compound; space group; method; estimated Eg [eV]
PtSi15Ga8P8; C2; ML-DFT-r2SCAN; 0.00